Estimates for ideal, clean interfaces

estimated r2SCAN+rVV10 run on P42/mnm V8N(110) on P-3m1 Mg3Nb6O11(01-12) (remark: this method failed a lab check: work of separation) finished: work of separation = 3.67 J/m²
estimated r2SCAN+rVV10 run on P6/mmm HfB2(10-11) on P63/mmc InGaO3(11-20) (remark: this method failed a lab check: work of separation) finished: work of separation = 2.23 J/m²
estimated r2SCAN+rVV10 run on rhombohedral Y2C(10-14) with a C15 YRh2(110) overlayer finished: work of separation = 3.27 J/m²
estimated r2SCAN+rVV10 run on cubic AlP(110) with a monoclinic Ta2O5(110) overlayer finished: work of separation = 0.87 J/m²
estimated r2SCAN+rVV10 run on ε-GaSe(0001) with a tetragonal MnGa(001) overlayer (remark: this method failed a lab check: work of separation) finished: work of separation = 0.98 J/m²
estimated r2SCAN+rVV10 run on cementite-type Cr3C(011) with a tetragonal Pd4Se(001) overlayer finished: work of separation = 4.33 J/m²
estimated r2SCAN+rVV10 run on Pm-3m TmIn3(110) on P6/mmm YSi2(10-11) finished: work of separation = 1.59 J/m²
estimated r2SCAN+rVV10 run on rhombohedral CrBr3(0001) with a hexagonal ZnO(0001)A overlayer finished: work of separation = 0.43 J/m²
estimated r2SCAN+rVV10 run on cubic SrMnO3(110) with a cubic AlP(110) overlayer finished: work of separation = 1.88 J/m²
estimated r2SCAN+rVV10 run on hexagonal YGa2(0001) with an orthorhombic V6Si5(011) overlayer finished: work of separation = 2.63 J/m²
estimated r2SCAN+rVV10 run on Fm-3m VN(100) on Fm-3m LuN(100) (remark: this method failed a lab check: work of separation) finished: work of separation = 1.92 J/m²
estimated r2SCAN+rVV10 run on Cmcm ZrSi(010) on P21/c Ca3WO6(010) (remark: this method failed a lab check: work of separation) finished: work of separation = 1.41 J/m²
estimated r2SCAN+rVV10 run on tetragonal MnF2(101) with a trigonal SrMg2Bi2(10-11) overlayer finished: work of separation = 0.8 J/m²
estimated r2SCAN+rVV10 run on P4/mmm FePt(100) on R-3m RbYS2(10-14) (remark: this method failed a lab check: work of separation) finished: work of separation = 1.17 J/m²
estimated r2SCAN+rVV10 run on Ga(010) on N-ended TaN(11−21) (ε-TaN structure) (remark: this method has passed no lab check, and failed one on pairs that react) finished: work of separation = 2 J/m²
estimated r2SCAN+rVV10 run on Fm-3m Cu(111) on P-421m BaTe3(100) (remark: this method failed a lab check: work of separation) finished: work of separation = 1.34 J/m²
estimated r2SCAN+rVV10 run on I4/mmm In(001) on P-3m1 BaMg2Sb2(0001) (remark: this method failed a lab check: work of separation) finished: work of separation = 0.71 J/m²
estimated r2SCAN+rVV10 run on P63/mmc Ti(10-11) on C2/m Lu2Si2O7(110) (remark: this method failed a lab check: work of separation) finished: work of separation = 1.86 J/m²
estimated r2SCAN+rVV10 run on Cu(111) in contact with orthorhombic perovskite-type LaGaO3(120) (remark: this method failed a lab check: a work of adhesion's change between two substrates) finished: work of separation = 1.1 J/m²
estimated r2SCAN+rVV10 run on cubic HfB12(110) with a fcc Al(111) overlayer finished: work of separation = 2.86 J/m²
estimated r2SCAN+rVV10 run on hexagonal MoS2(0001) with a monoclinic Co2Al9(101) overlayer (remark: this method failed a lab check: work of separation) finished: work of separation = 1.18 J/m²
estimated r2SCAN+rVV10 run on tetragonal MoO2(101) with a cubic YZn(111) overlayer finished: work of separation = 2.98 J/m²
estimated r2SCAN+rVV10 run on cubic ScAl3(100) with an orthorhombic IrGe(011) overlayer finished: work of separation = 2.93 J/m²
estimated r2SCAN+rVV10 run on monoclinic Al2O3(100) with a cubic YP(100) overlayer (remark: this method failed a lab check: work of separation) finished: work of separation = 0.47 J/m²
estimated r2SCAN+rVV10 run on tetragonal TaO2(100) with a cubic ScSe(100) overlayer finished: work of separation = 1.39 J/m²
estimated r2SCAN+rVV10 run on trirutile Bi2MgO6(110) with a tetragonal Ta2Se(001) overlayer (remark: this method failed a lab check: work of separation) finished: work of separation = 1.65 J/m²
estimated r2SCAN+rVV10 run on cubic ZrO2(111) with a cubic HfN(100) overlayer (remark: this method failed a lab check: work of separation) finished: work of separation = 2.03 J/m²
estimated r2SCAN+rVV10 run on C15 YNi2(110) with a tetragonal Nb5Se4(100) overlayer finished: work of separation = 1.79 J/m²
estimated r2SCAN+rVV10 run on CrB-type NiB(111) with a kagome CoSn(10-10) overlayer finished: work of separation = 2.79 J/m²
estimated r2SCAN+rVV10 run on tetragonal PbClF(001) with a cubic BaMoO3(111) overlayer (remark: this method failed a lab check: work of separation) finished: work of separation = 1.14 J/m²
estimated r2SCAN+rVV10 run on tetragonal LaOCl(001) with a monoclinic Zn2V2O7(110) overlayer finished: work of separation = 0.28 J/m²
estimated r2SCAN+rVV10 run on rhombohedral RbLaO2(10-14) with a tetragonal SrMoO4(001) overlayer finished: work of separation = 0.68 J/m²